Approximate values: calculated results with some random noise added.

Result for N solute in Ag at 400 K, approximate r²SCAN level, free energy change per solute atom on segregation from the bulk to grain boundaries: -0.4 eV.
The approximate r²SCAN value of the free energy change per solute atom on segregation from the bulk to grain boundaries for Co solute in Mo at 700 K is -1.09 eV.
We report the approximate r²SCAN free energy change per solute atom on segregation from the bulk to grain boundaries for Mn solute in Ni at 750 K as about -0.31 eV.
Approximate r²SCAN puts the free energy change per solute atom on segregation from the bulk to grain boundaries for Y solute in Ta at 400 K at about -1.21 eV.
In this work, the free energy change per solute atom on segregation from the bulk to grain boundaries for Tc solute in Ti at 850 K at the approximate r²SCAN level is about -0.8 eV.
At the approximate r²SCAN level, the free energy change per solute atom on segregation from the bulk to grain boundaries for titanium in hexagonal close-packed cobalt at 600 K is about -0.57 eV.
Within the approximate r²SCAN approximation, the free energy change per solute atom on segregation from the bulk to grain boundaries for Cd solute in W at 550 K takes the value -1.3 eV.
For Zr solute in Pd at 850 K, the free energy change per solute atom on segregation from the bulk to grain boundaries at the approximate r²SCAN level of theory is about 0.0 eV.
Within approximate r²SCAN, the free energy change per solute atom on segregation from the bulk to grain boundaries for Os solute in Au at 900 K comes to about -0.25 eV.
If you need the free energy change per solute atom on segregation from the bulk to grain boundaries for Tc solute in W at 400 K, approximate r²SCAN gives about -0.84 eV.
What does approximate r²SCAN give for the free energy change per solute atom on segregation from the bulk to grain boundaries of Cl solute in Ag at 900 K? about -0.25 eV.
Within the approximate r²SCAN approximation, the free energy change per solute atom on segregation from the bulk to grain boundaries for Zn solute in W at 750 K takes the value -1.04 eV.
Entry for I in Pt at 450 K: approximate r²SCAN free energy change per solute atom on segregation from the bulk to grain boundaries = about -1.07 eV.
